Machine-learning estimates, not calculations

| compound | method | remark | interface separation energy [J m-2] |
|---|---|---|---|
| Pm-3m NbIr3(110) on C2/m Ti8Se3(001) | ML-estimated r2SCAN+rVV10 | - | 4.8 |
| cubic AuZn(100)/hexagonal BeO(10-10) | ML-estimated r2SCAN+rVV10 | this method failed a lab check: work of separation | 0.8 |
| Pm-3m Fe4N(100) on P63/mmc Be(0001) | ML-estimated r2SCAN+rVV10 | - | 3.97 |
| TiSi<sub>2</sub>(001) [Fddd]/cubic FeCo(110) | ML-estimated r2SCAN+rVV10 | - | 4.43 |
| fcc Au(111)/cubic LaSb(100) | ML-estimated r2SCAN+rVV10 | - | 1.5 |
| cubic Nb<sub>3</sub>Sn(110)/M'-GdTaO<sub>4</sub>(010) | ML-estimated r2SCAN+rVV10 | this method failed a lab check: work of separation | 1.69 |
| rhombohedral RbLuS<sub>2</sub>(10-14)/cubic Rb<sub>2</sub>Se(110) | ML-estimated r2SCAN+rVV10 | - | 0.36 |
| Fm-3m VH2(111) on Pnma SnSe(100) | ML-estimated r2SCAN+rVV10 | this method failed a lab check: work of separation | 0.53 |